Estimates, from a fitted model

Columns: ML-estimated atomic volume Ω [Å³]; ML-estimated Debye characteristic temperature [K]
RbTiAsS₅, 24.9 233
Co2GeNdSi, 16.02 410
H₇PbHg₆BrN₂O₃, 16.03 143
RbCrAs₂O₇ [P2/c], 14.14 383
CeTe₂Ir₂C, 20.9 216
Y₂Se₃, 27.8 246
ErV₂Br₄, 25.7 172
WH2S2F4, 15.47 174
VGaO₄, 11.91 514
Ba₃Y₂Zn₂PtO₁₀, 14.33 382
H₂O₁₇S₂Sr₂Te₄ [C2/c], 13.94 279
Sb₁.₉₆Bi₀.₀₄S₃O₁₂, 14.28 293
C₃₆H₄₂Cl₁₀Se₂Mo, 11.52 233
Bi₁.₈Au₀.₂Te₇Cl₈, 31.8 141
Nd₄Mn₂As₅, 23.2 266
Sr₃SbI₃ [I4₁32], 41.3 173